Calculated results with some random noise added

We ran approximate HSE06 on a nearest-neighbor pair of fluorine on the oxygen site and carbon replacing an oxygen atom in HfZrO4 (space group Pc) (an ordered alloy) and found that its pair binding energy at total charge +1 is 0.18 eV. We ran approximate HSE06 on Fe on Ga's site next to Zn on Ga's site in β-Ga2O3 and found that its transition level below conduction band (+2/+1) is 4.2 eV. We ran approximate HSE06 on the 1NN complex of Si substituting for Hf with Ti at a site normally held by Hf in polar orthorhombic HfO2 (remark: the host may rearrange around Si_Hf–Ti_Hf(+2)) and found that its transition level above valence band (+2/+1) is 0.61 eV. We ran approximate HSE06 on a nearest-neighbor pair of a hydrogen atom at an interstitial site and a vacant oxygen site in bixbyite In2O3 (remark: the atom fills the vacancy) and found that its transition level above valence band (+3/+1) is 1.4 eV. When the complex formed by a chlorine dopant on a carbon site and a vanadium dopant on a silicon site in 4H-SiC is calculated with approximate HSE (remark: Cl_C–vanadium_Si(+4) may not be converged; at or just beyond a band edge in HSE06), the transition level ε(+4/+3) measured down from the CBM is 3.43 eV. When a nearest-neighbor pair of substitutional Si on the N sublattice and B at a Si site in β-Si3N4 is calculated with approximate HSE06 (remark: B_Si–Si_N(-2) can rearrange into a lower defect; B_Si–Si_N can rearrange into a lower defect), the association energy for B_Si(-1) + Si_N(-1) → B_Si–Si_N(-2) is -0.02 eV. When a vacant Si site next to Zn on the Si sublattice in silicon is calculated with approximate HSE06, the binding energy of the pair in charge state -1 is 1.85 eV.